Formula, Symmetry, Method, Hole effective mass [m_0]
monoclinic TcAlNaBr5F3, #13, ML-r²SCAN, 4.4
Mg2FeNbN4, Pmn21, ML-r²SCAN, 3.6
triclinic RhSbB2O6, #2, ML-r2SCAN+U, 3.13
hexagonal K2Mg2S3O12, #194, ML-r2SCAN+U, 4.5
cubic BeSe, #225, ML-HSE06 + spin-orbit coupling, 0.39
Na2ZnGeS4, I-4, ML-r²SCAN, 1.11
monoclinic TlNa2K6SeF18, #12, ML-r²SCAN, 17.8
orthorhombic CeBeKSe3, #63, ML-r2SCAN+rVV10, 31.0